Compound & Space group & System & Method & Remark & Result \\
\hline
amorphous Ca-Al-Ti-O (cation ratio Ca:Al:Ti = 44:43:13) & - & - & ML-r²SCAN+rVV10 & a learned potential made the glass & Young modulus 91 GPa \\
LT-zirconium(IV) molybdate & - & Nb-on-Zr substitution (Nb$_\text{Zr}$) & ML-HSE06 hybrid DFT & further charges may be stable & (1+/0) level relative to the valence band maximum 3.61 eV \\
amorphous Ti-Mg-Si-O (cation ratio Ti:Mg:Si = 60:29:11) & - & - & ML-r²SCAN+rVV10 & a learned potential made the glass & material density 3.55 g/cm³ \\
CsKAgP & P2$_{1}$/m & - & ML-r²SCAN+rVV10 & - & hole eff. mass 2.82 m_0 \\